Output of a DFT surrogate (not first-principles results).

| Formula | Space group | Case | Functional | Remark | Result |
|---|---|---|---|---|---|
| Pd | Fm-3m | dilute Nb solute | ML-r2SCAN | - | solution energy relative to the elemental solute -2.6 eV |
| Sn(100)/rock salt-type NaCl(001) | - | - | ML-r2SCAN+rVV10 | this method failed a lab check | ideal work of separation 0.3 J/m^2 |
| Sb(0001) on GaPO4(01−12) (berlinite structure) | - | - | ML-r2SCAN+rVV10 with HSE06 band edges | - | Ec − EF at the interface 2.2 eV |
| junction between PbTiO3 and Ag0.5K0.5TaO3, coherently strained to (001)-oriented SrTiO3 | - | - | an ML model of a dielectric-dependent hybrid+SOC | this method failed a lab check | conduction band offset Ec(K0.5Ag0.5TaO3) − Ec(PbTiO3) 0.2 eV |
| Al5Ag2Ti | P4/nmm | - | ML-r2SCAN | - | bulk modulus K 108 GPa |
| (112)-oriented PdCaF4 surface | I4/mcm | from the bulk band edges | ML-r2SCAN | - | VBM depth below vacuum 6.8 eV |
| IrNiMg2Ge2 | Ibam | - | ML-r2SCAN | - | predicted band-gap energy 0.0 eV |
| Pt4Se11O22 | Cmcm | - | ML-r2SCAN | - | shear modulus 17 GPa |